Machine-learning estimates, not calculations

Calculations on the nickel-antimony pair (Ni_{C}–Sb_{Si}) in 3C-silicon carbide in F-43m with ML-estimated HSE (remark: shallow levels aren't counted) yield a (2+/+) thermodynamic transition level above the valence band edge of 0.64 eV.
With ML-predicted HSE, we obtain for the aluminum-copper pair (Al_{Zn}–Cu_{i}) in cubic zinc telluride (remark: shallow levels aren't counted) a (2+/0) thermodynamic transition level above the valence band edge of 1.51 eV.
With ML-estimated HSE, we obtain for the bismuth-cobalt pair (Bi_{Si}–Co_{i}) in diamond cubic silicon in Fd-3m (remark: shallow levels aren't counted) a (2+/+) thermodynamic transition level above the valence band edge of 0.71 eV.
Calculations on the lutetium-oxygen pair (Lu_{Hf}–O_{i}) in m-hafnia with ML-estimated HSE (remark: shallow levels aren't counted) yield an acceptor ionization energy (0/−) of 1.22 eV.
Calculations on the tin-vacancy pair (Sn_{Si}–V_{Si}) in alpha-quartz silicon dioxide with ML-estimated HSE (remark: shallow levels aren't counted) yield a (+/0) thermodynamic transition level above the valence band edge of 1.02 eV.
Calculations on the sulfur-manganese pair (S_{O}–Mn_{i}) in rutile titania in P4_2/mnm with surrogate HSE (remark: shallow levels aren't counted) yield a (2+/+) thermodynamic transition level above the valence band edge of 2.3 eV.
With ML-HSE, we obtain for La on Al's site next to La on Al's site in theta-Al2O3 in C2/m (remark: shallow levels aren't counted) a (+/0) thermodynamic transition level above the valence band edge of 0.78 eV.
With surrogate HSE, we obtain for the oxygen-tellurium pair (O_{N}–Te_{N}) in orthorhombic Si2N2O (disilicon dinitride oxide) in Cmc2_1 (remark: shallow levels aren't counted) a (0/2−) thermodynamic transition level above the valence band edge of 5.33 eV.
With ML-estimated HSE, we obtain for the sulfur-strontium pair (S_{N}–Sr_{Ga}) in wurtzite gallium(III) nitride in P6_3mc (remark: shallow levels aren't counted) a (+/0) thermodynamic transition level above the valence band edge of 0.39 eV.
Calculations on the sulfur-strontium pair (S_{O}–Sr_{In}) in bixbyite indium(III) oxide in Ia-3 with ML-HSE (remark: shallow levels aren't counted) yield a (5+/3+) thermodynamic transition level above the valence band edge of 1.14 eV.
Calculations on the nickel-nickel pair (Ni_{Zr}–Ni_{i}) in monoclinic zirconium dioxide in P2_1/c with ML-HSE (remark: shallow levels aren't counted) yield a (3−/4−) thermodynamic transition level above the valence band edge of 5.12 eV.
With ML-estimated HSE, we obtain for interstitial H next to interstitial Mn in β-Ga2O3 in C2/m (remark: shallow levels aren't counted) a (3+/2+) thermodynamic transition level above the valence band edge of 2.18 eV.